a-Si0.6Ga0.4O1.8/Ge interface
functional: ML-r2SCAN with hybrid band edges
remark: a learned potential made the glass; this method failed a lab check
ΔE_c (insulator relative to the semiconductor): 2.60 eV

a-La22.6Zr11.5P1.8Al1.1O63
functional: ML-r2SCAN+rVV10
remark: a learned potential made the glass
modulus of elasticity in tension: 92 GPa

Nd3Si2S8Cl (Cm), at 300 K
functional: ML-r2SCAN meta-GGA
lattice contribution to thermal conductivity in the isotopically pure limit: 0.86 W m⁻¹ K⁻¹

Ca6Bi2AsP (P21/c)
functional: ML-HSE06 hybrid DFT
predicted energy gap: 1.39 eV